Estimates for ideal, clean interfaces

{"compound": "I4/mcm Hf2Si(001) on Pm-3m CsPbF3(100)", "method": "surrogate r²SCAN+rVV10", "remark": "this method failed a lab check: work of separation", "work of separation [J/m²]": 2.33}
{"compound": "Fm-3m Yb(110) on Fm-3m PbF2(111)", "method": "surrogate r²SCAN+rVV10", "remark": "this method failed a lab check: work of separation", "work of separation [J/m²]": 1.44}
{"compound": "rhombohedral Bi(0001)/rhombohedral Ba2BiSbO6(0001)", "method": "surrogate r²SCAN+rVV10", "remark": "this method failed a lab check: work of separation", "work of separation [J/m²]": 0.39}
{"compound": "Pm-3m LaPd3(100) on Fm-3m MgO(100)", "method": "surrogate r²SCAN+rVV10", "remark": "this method failed a lab check: work of separation", "work of separation [J/m²]": 1.26}